Predictions of a model fitted to DFT for possibly hypothetical materials (not calculations)

ML-DFT (r2SCAN) gives a-Zn0.51Ba0.31Zr0.18O1.18 (remark: a learned potential made the glass) a low-frequency dielectric constant of 15.4.
ML-DFT (r2SCAN) gives a-As21Ge4Sb24Se51 (remark: a learned potential made the glass) a low-frequency dielectric constant of 18.7.
ML-DFT (r2SCAN) predicts that amorphous Nb74Ni26 oxide (remark: a learned potential made the glass) has a low-frequency dielectric constant of 21.6.
ML-DFT (r2SCAN) predicts that a-C55H4Ti41 (density 2.329 g/cm³) (remark: a learned potential made the glass) has a low-frequency dielectric constant of 17.4.